Machine-learning estimates, not calculations

ML-estimated r2SCAN+rVV10 run on tetragonal ZrAl3 (001) with a cubic PtSn2 (111) overlayer finished: interfacial work of separation = 1.69 J/m^2
ML-estimated r2SCAN+rVV10 run on R-3m Ba3Nb2O8(01-12) on C2221 BaNb2O6(001) finished: interfacial work of separation = 1.72 J/m^2
ML-estimated r2SCAN+rVV10 run on tetragonal MgH2 (110) with a hexagonal AlB2 (0001) overlayer (remark: this method failed a lab check: work of separation) finished: interfacial work of separation = 1.02 J/m^2
ML-estimated r2SCAN+rVV10 run on orthorhombic BiVO4 (001) with a tetragonal KAlF4 (102) overlayer finished: interfacial work of separation = 0.46 J/m^2
ML-estimated r2SCAN+rVV10 run on rhombohedral Ba3V2O8 (01-12) with a hexagonal WS2 (0001) overlayer finished: interfacial work of separation = 0.28 J/m^2
ML-estimated r2SCAN+rVV10 run on hexagonal Ta4AlC3 (0001) with a tetragonal Pd4Se (001) overlayer finished: interfacial work of separation = 4.87 J/m^2
ML-estimated r2SCAN+rVV10 run on Ru-terminated RuSi (111)–Pt (111) interface (remark: this method has passed no lab check, and failed one on pairs that react) finished: interfacial work of separation = 3.78 J/m^2
ML-estimated r2SCAN+rVV10 run on Pnma TiB(001) on R-3m SrSn2As2(0001) finished: interfacial work of separation = 1.71 J/m^2